# Surrogate-model predictions for possibly hypothetical materials

Q: What does ML-r2SCAN+U give for the iron–calcium anti-site defect pair in Ca2FeO3F (space group No. 129) (charge: 0)?
A: The energy to exchange two nearby atoms is 2.94 eV.

Q: What does ML-DFT (r2SCAN) give for Hf2Ta6Mn24Al3Ir (space group Pmn21)?
A: The shear modulus is 95 GPa.

Task: estimate the ML-DFT (r2SCAN) result for Ta2NbNi (space group No. 123).
Answer: predicted band gap 0.00 eV

Task: estimate the ML-r2SCAN+rVV10 with HSE06 band edges result for Ag(001) in contact with SiO2(101) (α-cristobalite structure).
Answer: electron barrier 3.43 eV

Task: estimate the ML-r2SCAN with HSE06 band edges result for the point defect S_F in potassium calcium fluoride (KCaF3) (space group No. 194) (in the growth that favours it most) (remark: further charges may be stable).
Answer: formation energy with Fermi level in mid gap 2.63 eV

Task: estimate the ML-r2SCAN+U result for BaMnSi2O6 (space group No. 87).
Answer: predicted band gap 3.34 eV

Task: estimate the ML model of a dielectric-dependent hybrid + SOC result for the junction between β-Al0.25In0.25Ga1.5O3 and β-In0.5Al1.5O3 on β-AlGaO3(010) (remark: this method failed a lab check).
Answer: electron barrier from the first layer into the second 0.82 eV

Q: What does ML-hybrid DFT (HSE06) give for Cs4CaCr3O12 (space group No. 2)?
A: The electronic permittivity is 2.71.